At the ML-DFT-r2SCAN level, the Hf₃Si₂–SiGe(001) interface shows an interface energy of 1.02 J/m². At the ML-DFT-r2SCAN level, the TiAl₂–BP(001) interface shows an interface energy of 1.39 J/m². At the ML-DFT-r2SCAN level, the MoIr–InAs(110) interface shows an interface energy of 1.28 J/m². At the ML-DFT-r2SCAN level, Au3Zn on ZnSe(110) shows an interface energy of 0.76 J/m². According to ML-DFT-r2SCAN, the GdSi–InAlAs₂(001) interface has an interface energy of -0.36 J/m². At the ML-DFT-r2SCAN level, Fe3Si on 3C-SiC(110) shows an interface energy of 3.09 J/m². According to ML-DFT-r2SCAN, the Sc₃Si₅–N-terminated diamond(001) interface has an interface energy of 1.76 J/m². According to ML-DFT-r2SCAN, the PdSi–AlSb(110) interface has an interface energy of 0.44 J/m². According to ML-DFT-r2SCAN, the ScSe–AlGaN₂(0001) interface has an interface energy of -0.31 J/m². According to ML-DFT-r2SCAN, the Mo₃Ge–AlGaN₂(0001̄) interface has an interface energy of 1.81 J/m². According to ML-DFT-r2SCAN, the Zr₂Cu–ZnO(101̄0) interface has an interface energy of -3.79 J/m². At the ML-DFT-r2SCAN level, the Au–GaSb(110) interface shows an interface energy of 0.38 J/m². According to ML-DFT-r2SCAN, the TiSb₂–O-terminated diamond(111) interface has an interface energy of -4.99 J/m². At the ML-DFT-r2SCAN level, the LaSi₂–InGaAs₂(110) interface shows an interface energy of -0.20 J/m². According to ML-DFT-r2SCAN, the CoZn₁₃–GaSb(001) interface has an interface energy of 0.71 J/m². At the ML-DFT-r2SCAN level, VSi2 on BeTe(001) shows an interface energy of 1.81 J/m². According to ML-DFT-r2SCAN, TiCu2Al on ZnS(001) has an interface energy of 0.54 J/m². At the ML-DFT-r2SCAN level, the AuAl₂–Si(111) interface shows an interface energy of 0.89 J/m². At the ML-DFT-r2SCAN level, the YSi–c-BN(110) interface shows an interface energy of 2.77 J/m². According to ML-DFT-r2SCAN, TaC on GaN(0001) has an interface energy of -0.16 J/m². According to ML-DFT-r2SCAN, the Ti₂AlC–AlGaN₂(101̄0) interface has an interface energy of -1.28 J/m². According to ML-DFT-r2SCAN, TiSb on AlGaN2(0001) has an interface energy of 0.10 J/m². According to ML-DFT-r2SCAN, the YRh–AlGaN₂(0001̄) interface has an interface energy of 0.99 J/m². At the ML-DFT-r2SCAN level, the CuGa₂–AlGaAs₂(001) interface shows an interface energy of 0.74 J/m².